Surrogate-model predictions

Within ML-predicted r2SCAN, Re(Si) diffusing via V(Si) in charge state +2 in SiC (3C) is found to have a migration barrier of 5.32 eV.